# Surrogate-model predictions for materials that may not exist (not first-principles results)

ML-DFT-HSE06 run on BeHgS2 in Pna21, No. 33 finished: electronic dielectric constant = 6.1
ML-DFT-HSE06 run on BeGa2Te3 in C2/m, No. 12 finished: electronic dielectric constant = 7.6
ML-DFT-r2SCAN run on Sr2MgTeO6 in R-3 finished: electronic dielectric constant = 3.5
ML-DFT-r2SCAN run on Fe3Ga2Ge3S9 in C222, No. 21 finished: ε_elec from r2SCAN = 9
ML-DFT-r2SCAN run on Al3O12TcTi2Tl3 in P1, No. 1 finished: electronic dielectric constant = 4.8
ML-DFT-r2SCAN run on O20Sn2W3Zn10 in Pmma, No. 51 finished: ε_elec from r2SCAN = 5.0
ML-r2SCAN+U and HSE06 run on AlWO2Cl4 in C2/m finished: electronic dielectric constant = 4.0
ML-r2SCAN and r2SCAN+rVV10 run on MgHgTeSe in R3m finished: electronic dielectric constant = 8.0
ML-DFT-r2SCAN run on Bi2Mo2O9 in Pbcn, No. 60 finished: ε_elec from r2SCAN = 5.6
ML-r2SCAN0 run on AsNaO6U in P-1, No. 2 finished: electronic dielectric constant = 2.8
ML-r2SCAN and r2SCAN+rVV10 run on Cu2TeSeS2 in Cc finished: electronic dielectric constant = 13
ML-DFT-r2SCAN run on AgGaMg2S4 in Cm, No. 8 finished: ε_elec from r2SCAN = 4.9